Neural-network predictions (not calculations).

compound & space group & method & remark & result \\
\hline
junction between Si$_{1-x}$Ge$_x$ (x = 0.84375) and Ge$_{1-x}$Ag$_x$ (x = 0.0625) on Si$_{0.25}$Ge$_{0.75}$(001) & - & ML-HSE06 with spin–orbit coupling & this method failed a lab check & hole barrier from the first layer into the second -0.3 eV \\
HfGeO4 & P63/m & ML-TASK & - & estimated band gap 5.9 eV \\